Surrogate-model predictions

AlAs (F-43m), Pd migration by the interstitial mechanism, zinc-blende, charge 0
functional: estimated r2SCAN
activation energy for migration: 0.47 eV

BAs (F-43m), +1 state of mobile interstitial Cr, zinc-blende
functional: surrogate r2SCAN
diffusion barrier: 1.91 eV

InP (F-43m), Se migration by the vacancy mechanism, zinc-blende, on P's site, paired with a vacancy of P, charge +1
functional: surrogate r2SCAN
migration enthalpy: 2.24 eV

SrTiO3 (I4/mcm), As interstitial [+3], tetragonal
functional: ML-estimated r2SCAN
energy barrier for diffusion (excluding formation): 1.07 eV

bulk 2H-MoS2, Nb interstitial carrying total charge +2
functional: ML-r2SCAN
migration energy: 1.55 eV

ZrO2, interstitial Pd atoms in the 0 charge state, tetragonal
functional: estimated r2SCAN
migration barrier: 1.52 eV

ZnO (P63mc), interstitial Mo diffusion, wurtzite, charge 0
functional: surrogate r2SCAN
energy barrier for diffusion (excluding formation): 1.29 eV

Si2N2O (Cmc21), C migration by the interstitial mechanism, orthorhombic, charge -2
functional: estimated HSE06
migration energy: 1.97 eV

WSe2, interstitial Sc atom, q = +3, bulk 2H
functional: ML-HSE06
rate-limiting migration barrier: 1.39 eV

GaP, N_P–V_P pair in the +1 charge state, zinc-blende
functional: estimated r2SCAN
diffusion barrier: 2.71 eV

Cu2O (Pn-3m), migration of interstitial La, cuprite, charge +3
functional: surrogate r2SCAN
migration barrier: 0.84 eV

bixbyite Y2O3, P interstitial with charge +3
functional: ML-estimated r2SCAN
migration barrier: 1.73 eV

MgO, Se substituting O and migrating via a O vacancy in the +2 charge state, rock-salt
functional: ML-HSE06
activation energy for migration: 2.86 eV

germanium, Mn atom at an interstitial site carrying total charge +2
functional: ML-estimated r2SCAN
migration barrier: 0.51 eV

C, diffusing Fe interstitials, q = +2, diamond-cubic
functional: surrogate r2SCAN
migration barrier: 2.47 eV

orthorhombic YF3, +1 state of interstitially diffusing Br
functional: surrogate HSE06
energy barrier for diffusion (excluding formation): 1.01 eV

SiGe, ordered as zinc blende (the real alloy is random), interstitial S [+2]
functional: ML-predicted HSE06
diffusion barrier: 1.49 eV

BN (F-43m), Se_N with a neighbouring V_N, q = 0, zinc-blende
functional: ML-predicted HSE06
kinetic barrier to long-range diffusion: 7.91 eV

bcc Ta, substitutional K on the Ta sublattice diffusing with a Ta vacancy
functional: ML-r2SCAN
migration barrier: 1.45 eV

rhombohedral YOF, +1 state of W_int
functional: surrogate r2SCAN
kinetic barrier to long-range diffusion: 1.88 eV

Ru, Ru-site Cr with an adjacent Ru vacancy, hcp
functional: ML-estimated r2SCAN
energy barrier for diffusion (excluding formation): 2.11 eV

HfO2 (Pca21), -5 state of Lu_Hf–V_Hf pair, polar orthorhombic
functional: ML-r2SCAN
activation energy for migration: 2.91 eV

Y3Al5O12, interstitial Pd atom carrying total charge 0, garnet
functional: estimated r2SCAN
hopping barrier for long-range diffusion: 0.61 eV

Ga2O3 (C2/m), C_O + V_O complex [-2], β-phase
functional: estimated HSE06
migration barrier: 3.66 eV

ZnS (F-43m), migration of interstitial zirconium, zinc-blende, charge +4
functional: estimated r2SCAN
long-range migration barrier: 1.88 eV

CaF2, interstitial Si atom in the +4 charge state, fluorite-type
functional: ML-estimated r2SCAN
energy barrier for diffusion (excluding formation): 2.29 eV

SiC (F-43m), migration of interstitial calcium, 3C, charge +2
functional: ML-HSE06
migration barrier: 2.23 eV

SnO2, interstitial Ta atoms [+2], rutile
functional: ML-predicted HSE06
hopping barrier for long-range diffusion: 1.83 eV

HfSiO4 (I41/amd), Sb migration by the interstitial mechanism, zircon-type, charge +5
functional: ML-predicted r2SCAN
diffusion barrier: 1.93 eV

silicon, interstitially diffusing Al in the 0 charge state
functional: ML-r2SCAN
rate-limiting migration barrier: 1.33 eV

TiO2 (I41/amd), migration of interstitial Br, anatase, charge +3
functional: ML-estimated HSE06
kinetic barrier to long-range diffusion: 1.32 eV

GaSb (F-43m), Pd interstitial [+1], zinc-blende
functional: ML-predicted r2SCAN
migration barrier: 0.32 eV